Neural-network predictions.

Q: What does ML-DFT (r2SCAN) give for FLiO<sub>26</sub>S<sub>2</sub>Si<sub>4</sub>Sr<sub>12</sub> (No. 166) (300 K)?
A: The volumetric heat capacity at constant volume is 2.16 MJ/(m³ K).

Q: What does ML-DFT (r2SCAN) give for AlLiMgP<sub>2</sub> (No. 33) (300 K)?
A: The volumetric heat capacity at constant volume is 1.84 MJ/(m³ K).

Task: estimate the ML-DFT (r2SCAN) result for Ag<sub>6</sub>O<sub>8</sub>SiTe (No. 141) (300 K).
Answer: volumetric heat capacity at constant volume 2.36 MJ/(m³ K)

Q: What does ML-DFT (r2SCAN) give for CrCu<sub>2</sub>F<sub>10</sub>Fe (No. 156) (300 K)?
A: The volumetric heat capacity at constant volume is 2.88 MJ/(m³ K).

Task: estimate the ML-DFT (r2SCAN) result for Cs<sub>2</sub>O<sub>2</sub>Se<sub>2</sub>U (No. 12) (300 K).
Answer: volumetric heat capacity at constant volume 1.25 MJ/(m³ K)

Q: What does ML-DFT (r2SCAN) give for Sr4MgZnB4O12 (C2/m) (at 300 K)?
A: The volumetric heat capacity at constant volume is 2.46 MJ/(m³ K).

Task: estimate the ML-r2SCAN+rVV10 result for Be<sub>2</sub>MgTe<sub>5</sub>Zn<sub>2</sub> (No. 7) (300 K).
Answer: volumetric heat capacity at constant volume 1.41 MJ/(m³ K)

Task: estimate the ML-r2SCAN+rVV10 result for Al3Si2GeTeSe2 (R-3m) (at 300 K).
Answer: volumetric heat capacity at constant volume 1.47 MJ/(m³ K)